Estimates for ideal, clean interfaces

ML-r²SCAN+rVV10 predicts that the tetragonal NbPd3 (101)/orthorhombic Ba2ZnSb2 (011) interface (remark: this method failed a lab check: work of separation) has a work of separation of 2.12 J/m².

ML-r²SCAN+rVV10 predicts that Fm-3m YB12(100) on Immm K2PtS2(011) (remark: this method failed a lab check: work of separation) has a work of separation of 0.31 J/m².